Surrogate-model predictions for materials that may not exist

ML-HSE06 + SOC predicts that the MgSe0.125Te0.875/In0.5Al0.5Sb heterojunction, strained to InAs0.5Sb0.5 (001) has an estimated band gap of MgSe0.125Te0.875 of 2.89 eV.
ML-HSE06 + SOC predicts that the Al0.5Ga0.5As0.3125P0.6875/Hg0.5Zn0.3125Cd0.0625Mg0.125S heterojunction, strained to GaP0.6875Sb0.3125 (001) has an estimated band gap of Al0.5Ga0.5As0.3125P0.6875 of 1.86 eV.